Estimated by a model fitted to DFT

2H-moly disulfide (space group P6_3/mmc, #194), Ge–O complex (Ge_Mo–O_i) by ML-predicted DFT-HSE06 -> pair binding energy for Ge_Mo[−2] + O_i[0] -> (Ge_Mo-O_i)[−2] (positive = bound) 0.04 eV
zinc-blende ZnS (space group F-43m), interstitial K next to interstitial Li by ML-DFT-HSE06 -> pair binding energy for neutral pair from neutral constituents (positive = bound) 1.2 eV
sapphire (aluminum(III) oxide), P–vacancy complex (P_Al–V_Al) by ML-estimated DFT-HSE06 -> pair binding energy for P_Al[+2] + V_Al[−2] -> (P_Al-V_Al)[0] (positive = bound) 2.44 eV
beta-trisilicon tetranitride (space group P6_3/m, #176), Hf–S complex (Hf_Si–S_N) by ML-predicted DFT-HSE06 -> pair binding energy for neutral pair from neutral constituents (positive = bound) 0.91 eV
anatase titanium(IV) oxide, Ge–N complex (Ge_Ti–N_i) by ML-estimated DFT-HSE06 -> pair binding energy for Ge_Ti[0] + N_i[+2] -> (Ge_Ti-N_i)[+2] (positive = bound) 0.25 eV
bixbyite diindium trioxide, Mo–Be complex (Mo_In–Be_i) by ML-predicted DFT-HSE06 -> pair binding energy for Mo_In[+1] + Be_i[+2] + 2 e⁻ -> (Mo_In-Be_i)[+1] (positive = bound) -0.29 eV
quartz (silicon(IV) oxide) (space group P3_221, #154), F–N complex (F_i–N_i) by ML-DFT-HSE06 -> pair binding energy for F_i[−1] + N_i[+1] -> (F_i-N_i)[0] (positive = bound) 2.6 eV
h-boron nitride (space group P6_3/mmc, #194), vacancy–Cl complex (V_B–Cl_i) by surrogate DFT-HSE06 -> pair binding energy for Fermi energy at the conduction band edge (positive = bound) 2.51 eV
zinc blende indium monophosphide, Lu–Co complex (Lu_In–Co_i) by surrogate DFT-HSE06 -> pair binding energy for Lu_In[0] + Co_i[+1] -> (Lu_In-Co_i)[+1] (positive = bound) 0.14 eV
hafnon (hafnium(IV) silicate), Y–vacancy complex (Y_Si–V_O) by ML-estimated DFT-HSE06 -> pair binding energy for Fermi energy at the valence band edge (positive = bound) 1.4 eV
C-type yttrium sesquioxide, Sc–Sc complex (Sc_Y–Sc_Y) by estimated DFT-HSE06 -> pair binding energy for Sc_Y[0] + Sc_Y[+1] -> (Sc_Y-Sc_Y)[+1] (positive = bound) 0.22 eV
zinc-blende GaP (space group F-43m), Cu on Ga's site next to Sc on Ga's site by estimated DFT-HSE06 -> pair binding energy for Cu_Ga[−2] + Sc_Ga[0] -> (Cu_Ga-Sc_Ga)[−2] (positive = bound) 0.07 eV
alpha-gallium mononitride, Sr–N complex (Sr_Ga–N_i) by estimated DFT-HSE06 -> pair binding energy for Fermi energy at the conduction band edge (positive = bound) -0.24 eV
cubic gallium monoarsenide, Cu–N complex (Cu_Ga–N_i) by estimated DFT-HSE06 -> pair binding energy for Cu_Ga[−1] + N_i[+1] -> (Cu_Ga-N_i)[0] (positive = bound) 0.86 eV
ordered Hf0.5Zr0.5O2 (space group Pc, #7), Be–O complex (Be_Zr–O_i), ordered alloy by ML-estimated DFT-HSE06 -> pair binding energy for Be_Zr[0] + O_i[0] -> (Be_Zr-O_i)[0] (positive = bound) 1.99 eV
magnesium monoxide (MgO) (space group Fm-3m, #225), Se–vacancy complex (Se_O–V_O) by surrogate DFT-HSE06 -> pair binding energy for neutral pair from neutral constituents (positive = bound) 0.45 eV